Machine-learning estimates, not calculations

β-Ga2O3 (C2/m), Nb on Ga's site next to S on O's site by ML-HSE06 (remark: shallow levels aren't counted) -> +2/+1 level relative to the VBM 2.71 eV
m-HfO2, nearest-neighbour pair of one Sn atom in place of a host Hf atom and a single Mn interstitial by ML-predicted HSE06 (remark: shallow levels aren't counted) -> energy of the -1/-2 transition above the valence band top 4.64 eV